Estimates, from a fitted model

For each compound: ML-estimated forbidden gap [electronvolts]; ML-estimated atomic volume [Å³ per atom]
CClNSSr 4.58 20.5
BaCuSe₂ 1.07 25.6
Al₀.₃₆Ga₀.₆₄As 1.91 22.6
CuKO₄V 1.76 14.07
Bi₄InS₉Sb 1.20 24.7
Cs0.4K0.6AgO 2.08 23.7
InP₀.₈₈Sb₀.₁₂ 1.07 26.4
Ni₄O₃ 2.09 9.78
Cs0.58Na0.42Cl (Fm-3m) 7.87 31.8
BaCuScSe₃ 1.64 23.9
CsPbBr₀.₄₆Cl₂.₅₄ 2.84 35.2
H₈AuC₂S₂O₄Br (C2/c) 2.93 12.65
Bi₈CdS₁₃ 1.14 25.0
BrGa₂O₄Y 4.45 14.60
AuCF₄N₃Rb₆ (R3m) 2.83 22.4
Be₂Ge₆Hg₉Na₆S₂₆ 2.68 23.2
As₃Ba₄ClS₈ 2.40 27.8
FeP₁.₀₈Sb₀.₉₂ 0.18 15.97
Li3GeO4 5.98 10.20
K₂Mo₃O₂₅P₆S₃ 2.26 14.79
KLaSnS4 2.73 27.7
Li₀.₉Zn₀.₁Ge₁.₉₇Ga₀.₀₃N₃ 3.74 11.33
Al0.92Cr0.08Se 1.82 22.7
H₆HfK₂ 4.34 13.32